ML estimates for known or invented materials (not first-principles results):

Formula & Symmetry & System & Theory & Remark & Transition level above valence band (+1/0) [eV] \\
\hline
MgSn2O5 & Cmcm & Sn vacancy & ML-r2SCAN with HSE06 band edges & further charges may be stable & 1.37 \\